Neural-network predictions for possibly hypothetical materials (not first-principles results).

According to an ML model of a learned potential, glassy Si–La–Al–O–N (30.7 at.% Si, 4.6 at.% La, 2.7 at.% Al, 41.6 at.% O and 20.5 at.% N) has a density of 3.17 g/cm³.
According to an ML model of the study of adsorption in HSE06 (starting from r2SCAN's structures), the (10-11) surface of Ni3P4 (R-3m) has an adsorption energy of CO by HSE06 of -0.61 eV.
At the ML-r2SCAN+rVV10 level, CoAl(110) deposited on TaN(10−10) (tungsten carbide type) (remark: this method failed a lab check) shows a work of separation of 2.49 J/m².
At the ML-r²SCAN level, the (010) facet of orthorhombic Zr6Sb2N (Amm2) shows a work function of 3.56 eV.
At the ML-r2SCAN+rVV10 level, tetragonal Al2CaSe4 (I422) shows a formation energy of -1.39 eV per atom.
At the ML-r²SCAN level, the (411) facet of tetragonal Sc4TaGe3 (I4/mcm) shows a work function of 3.58 eV.
At the ML-r²SCAN level, orthorhombic SiAl2O5 (Cmc2_1) shows a predicted band gap of 5.61 eV.
According to ML-r2SCAN, quasi-harmonic to first order, Ac3Cu2MnO9 (P-4) has a mean linear thermal expansion at 300 K by r2SCAN of 10.7 10⁻⁶/K.
According to ML-r²SCAN, the (001) facet of monoclinic BeMg4K2Ge3S12 (Cm) has an ionization energy of 5.19 eV.
At the ML-RPBE level, the (10-14) facet of rhombohedral NaCu6Sb12Ir13 (R-3m) shows an adsorption energy of H by RPBE of -0.52 eV.
According to an ML model of a dielectric-dependent hybrid + SOC, KTaO3/PbZr0.25Ge0.75O3 on SrTiO3(001) (remark: this method failed a lab check) has an electron barrier from the first layer into the second of 0.30 eV.
At the ML-r2SCAN+U level, orthorhombic PMn2O5 (Pbam) (at 300 K) shows an isotopically pure lattice thermal conductivity of 5.1 W/(m K).